# Learned estimates of DFT results (not first-principles results)

With ML-r²SCAN, we obtain for SrY2(SeO3)4 (P-1) an optical permittivity ε_opt of 3.19.
Calculations on monoclinic Cr3 O16 W1 Zn4 (P2/c, No. 13) with ML-G0W0 with spin-orbit coupling yield an estimated VBM–CBM gap of 3.51 eV.
With ML-r²SCAN, we obtain for the (121) surface of orthorhombic Ac1 Hf2 N3 (Immm, No. 71) an E_vac − EF of 2.63 eV.
With ML-r2SCAN+rVV10, we obtain for the CoAl(110)–ruthenium diboride-structured OsB2(210) interface (remark: this method failed a lab check) a W_sep of 3.53 J/m2.
Calculations on monoclinic Cd2 K3 Li3 Sc6 Te14 (P2_1/c, No. 14) with ML-HSE06 with spin-orbit coupling yield an estimated VBM–CBM gap of 1.20 eV.
Calculations on Cs2HgS2 (I4/mmm) with ML-r2SCAN+rVV10 yield a valence-band hole effective mass of 2.18 mₑ.
Calculations on interstitial H in HgCd3Te4 (P-43m) with ML-HSE (remark: further charges may be stable) yield a (+/0) level relative to the valence band maximum of 1.11 eV.
With ML-r2SCAN+rVV10, we obtain for non-crystalline Bi2O3-TeO2-SiO2-TiO2 (22.4 mol% TeO2, 14.9 mol% TiO2 and 13.4 mol% SiO2, balance Bi2O3) (remark: a learned potential made the glass) a formation energy E_f of -1.68 eV atom⁻¹.
Calculations on the (100) surface of TiHf3Nb (C2/m) with ML-r²SCAN yield a surface formation energy of 1.87 J/m2.
Calculations on triclinic As9 S18 Sb2 Tb3 Te3 (P-1, No. 2) with ML-DD-r2SCANH with spin-orbit coupling (remark: 4f levels left out) yield an estimated VBM–CBM gap of 1.59 eV.
Calculations on Pd3P2S8(0001) with a PtO2(100) overlayer with ML-r2SCAN+rVV10 with HSE06 band edges yield a valence band discontinuity ΔEv (positive if higher in PtO2) of 0.00 eV.
With ML-r²SCAN, we obtain for the (311) surface of monoclinic In5 S7 (C2/m, No. 12) an E_vac − EF of 4.98 eV.